Machine-learning estimates, not calculations

Calculations on the bcc Na (110)/tetragonal W5Si3 (110) interface with ML-predicted r²SCAN+rVV10 yield an interfacial work of separation of 1.51 J/m².
With ML-predicted r²SCAN+rVV10, we obtain for Fe (110) in contact with B-terminated TaB2 (0001) (remark: this method has passed no lab check, and failed one on pairs that react) an interfacial work of separation of 4.37 J/m².
Calculations on the hcp Os (0001)/palmierite-type Ba3V2O8 (0001) interface with ML-predicted r²SCAN+rVV10 (remark: this method failed a lab check: work of separation) yield an interfacial work of separation of 0.49 J/m².
With ML-predicted r²SCAN+rVV10, we obtain for the orthorhombic ScGe (001)/bcc V (111) interface an interfacial work of separation of 3.5 J/m².
With ML-predicted r²SCAN+rVV10, we obtain for the L10 MnPt (101)/rock-salt LiF (100) interface (remark: this method failed a lab check: work of separation) an interfacial work of separation of 0.48 J/m².
With ML-predicted r²SCAN+rVV10, we obtain for the CrB-type NiB (010)/trigonal Co2AlSi2 (01-11) interface an interfacial work of separation of 2.63 J/m².
Calculations on Sb (0001) in contact with MoN (10−11) with ML-predicted r²SCAN+rVV10 (remark: this method has passed no lab check, and failed one on pairs that react) yield an interfacial work of separation of 1.58 J/m².
Calculations on Pm-3m NdZn(111) on Fddd BaAu2P4(001) with ML-predicted r²SCAN+rVV10 (remark: this method failed a lab check: work of separation) yield an interfacial work of separation of 2.24 J/m².
Calculations on the orthorhombic Nb3B4 (101)/orthorhombic RuSb2 (010) interface with ML-predicted r²SCAN+rVV10 (remark: this method failed a lab check: work of separation) yield an interfacial work of separation of 2.35 J/m².
Calculations on the trigonal HfTe2 (0001)/L12 VRh3 (110) interface with ML-predicted r²SCAN+rVV10 yield an interfacial work of separation of 1.63 J/m².
With ML-predicted r²SCAN+rVV10, we obtain for R-3m NaYS2(10-11) on Pnma GeSe(100) an interfacial work of separation of 0.36 J/m².
With ML-predicted r²SCAN+rVV10, we obtain for Ag(111) on Ga2O3(11−20) (corundum structure) (remark: this method failed a lab check: a work of adhesion's change between two substrates) an interfacial work of separation of 0.86 J/m².
With ML-predicted r²SCAN+rVV10, we obtain for the cubic Ir (110)/cubic NaBr (110) interface (remark: this method failed a lab check: work of separation) an interfacial work of separation of 0.86 J/m².
Calculations on P4/mmm BaNb4O6(100) on P63/mmc RhTe(10-10) with ML-predicted r²SCAN+rVV10 yield an interfacial work of separation of 1.39 J/m².
With ML-predicted r²SCAN+rVV10, we obtain for Cmce Bi2TeO6(110) on P-3c1 Mg4Ta2O9(0001) an interfacial work of separation of 1.61 J/m².
Calculations on the hexagonal WC (10-10)/L12 ScRh3 (100) interface with ML-predicted r²SCAN+rVV10 yield an interfacial work of separation of 5.01 J/m².
With ML-predicted r²SCAN+rVV10, we obtain for Ce (001) in contact with Li2SiO3 (100) (remark: this method failed a lab check: a work of adhesion's change between two substrates) an interfacial work of separation of 0.85 J/m².
With ML-predicted r²SCAN+rVV10, we obtain for the fcc Ni (110)/rhombohedral BaTiF6 (10-10) interface (remark: this method failed a lab check: work of separation) an interfacial work of separation of 0.59 J/m².
Calculations on the rhombohedral PtTe (0001)/cubic InSb (100) interface with ML-predicted r²SCAN+rVV10 (remark: this method failed a lab check: work of separation) yield an interfacial work of separation of 0.43 J/m².
Calculations on the cubic LaPt2 (110)/trigonal Sb2Te (0001) interface with ML-predicted r²SCAN+rVV10 yield an interfacial work of separation of 1.49 J/m².
Calculations on the rhombohedral Zr3O (0001)/trigonal Ti2O (0001) interface with ML-predicted r²SCAN+rVV10 yield an interfacial work of separation of 4.22 J/m².
Calculations on the rock-salt TbTe (100)/orthorhombic CoB (001) interface with ML-predicted r²SCAN+rVV10 yield an interfacial work of separation of 2.01 J/m².
With ML-predicted r²SCAN+rVV10, we obtain for Fm-3m HfC(100) on I41/amd Sn(101) an interfacial work of separation of 1.54 J/m².
Calculations on the CrB-type TaB (010)/hexagonal La10Si8O3 (10-10) interface with ML-predicted r²SCAN+rVV10 yield an interfacial work of separation of 3.42 J/m².
Calculations on I41/amd WB(112) on Immm V3B4(001) with ML-predicted r²SCAN+rVV10 yield an interfacial work of separation of 5.49 J/m².
Calculations on the trigonal Ta2C (01-11)/tetragonal Ti5Te4 (110) interface with ML-predicted r²SCAN+rVV10 yield an interfacial work of separation of 1.73 J/m².
Calculations on the fcc Cu (100)/cubic Rb2O (110) interface with ML-predicted r²SCAN+rVV10 (remark: this method failed a lab check: work of separation) yield an interfacial work of separation of 0.93 J/m².
Calculations on the half-Heusler NbFeSb (100)/rhombohedral KYS2 (10-14) interface with ML-predicted r²SCAN+rVV10 yield an interfacial work of separation of 1.51 J/m².
Calculations on the B2 VTc (100)/cubic CrN (100) interface with ML-predicted r²SCAN+rVV10 (remark: this method failed a lab check: work of separation) yield an interfacial work of separation of 4.45 J/m².
Calculations on the monoclinic HgCdO2 (100)/tetragonal Dy2O2Te (101) interface with ML-predicted r²SCAN+rVV10 yield an interfacial work of separation of 1.2 J/m².
Calculations on P-3m1 CaZn2P2(10-11) on R-3m NaErS2(10-11) with ML-predicted r²SCAN+rVV10 yield an interfacial work of separation of 0.67 J/m².
Calculations on the B20 PdGa (100)/orthorhombic GeAsSe (001) interface with ML-predicted r²SCAN+rVV10 (remark: this method failed a lab check: work of separation) yield an interfacial work of separation of 0.77 J/m².